Machine-learning estimates, not calculations

{"compound": "RuO2(101) (P4_2/mnm) with a Cd(10-10) (P6_3/mmc) overlayer", "method": "ML-predicted r2SCAN+rVV10", "work of separation [J/m²]": 1.2}
{"compound": "Pb(001)/RhSi(001)", "method": "ML-predicted r2SCAN+rVV10", "remark": "this method has passed no lab check, and failed one on pairs that react", "work of separation [J/m²]": 1.4}
{"compound": "P4/mmm BaNb4O6(100) on F-43m GaAs(110)", "method": "ML-predicted r2SCAN+rVV10", "remark": "this method failed a lab check: work of separation", "work of separation [J/m²]": 1.4}
{"compound": "La2SiO5(100) (P2_1/c) with a Ti3Ge(110) (I-4) overlayer", "method": "ML-predicted r2SCAN+rVV10", "remark": "this method failed a lab check: work of separation", "work of separation [J/m²]": 1.6}
{"compound": "TaIrTe4(001) (Pmn2_1) with a SrTl(110) (Pm-3m) overlayer", "method": "ML-predicted r2SCAN+rVV10", "work of separation [J/m²]": 0.9}
{"compound": "PtTe(0001) (R-3m) with a NbSe2(0001) (P6_3/mmc) overlayer", "method": "ML-predicted r2SCAN+rVV10", "work of separation [J/m²]": 0.4}
{"compound": "CuAl2(101) (I4/mcm) with a TaC(100) (Fm-3m) overlayer", "method": "ML-predicted r2SCAN+rVV10", "work of separation [J/m²]": 1.9}
{"compound": "ZrSi(010) (Cmcm) with a MnGa(001) (P4/mmm) overlayer", "method": "ML-predicted r2SCAN+rVV10", "work of separation [J/m²]": 3.2}